Estimated by a model fitted to DFT

Q: What does estimated HSE06 hybrid DFT give for Nb on Ti's site next to Si on Ti's site in rutile TiO2 (P42/mnm) (remark: shallow levels aren't counted)?
A: The donor ionization energy (+/0) is 0.19 eV.